Machine-learning estimates, not calculations

Formula & System & Theory & Binding energy (positive if they attract) (between neutral defects) [eV] \\
\hline
crystalline InGaZnO4, with Ga and Zn ordered in rows & nearest-neighbour configuration of Y substituting for Zn and one Sr atom in place of a host Zn atom & ML-HSE06 & 0.07 \\